Estimates, from a fitted model

For each compound: ML-estimated band gap [eV]; ML-estimated shear modulus [GPa]
BaGeN$_{1.6}$Nb$_{0.4}$ 1.2, 42
CdNa2S6Sn2 2.6, 11
AlSnBS0.32O3.68 3.4, 46
Ag$_{0.5}$Bi$_{0.0525}$S$_{4}$Pb$_{1.6975}$W 1.4, 18
AlMoPO7 3.6, 31
Sn$_{3}$LiK$_{3}$Se$_{8}$ 2.1, 10
BiGaAg$_{2}$S$_{4}$ 1.6, 17
CuCsI$_{3}$ 1.5, 6.0
Y$_{2}$SSe$_{2}$ 2.4, 30
Ba2As1.5Bi0.5Se5 1.2, 18
La2Ca2S2O3 3.8, 42
ordered BaTe$_{0.875}$Se$_{0.125}$ 3.1, 19
RuGe$_{3}$As$_{3}$ 0.9, 57
RbB$_{3}$P$_{2}$S$_{10}$ 3.5, 11
Hg$_{3}$AsSe$_{4}$Cl 2.2, 13
SrCuSe$_{0.5}$Te$_{0.5}$F 2.7, 27
NaGeAs 0.9, 23
TmBa$_{2}$BO$_{5}$ 5.0, 44
HgH [I4/mmm] 2.4, 8
LiTa3(GaO3)4 4.2, 57
Li3AlAs2 1.9, 37
Zn$_{3}$Ce$_{3}$P$_{5}$ 0.55, 41
In$_{7}$S$_{10}$ 2.0, 21
Rb$_{0.7}$Cs$_{0.3}$Ba$_{2}$B$_{3}$O$_{7}$ 5.1, 20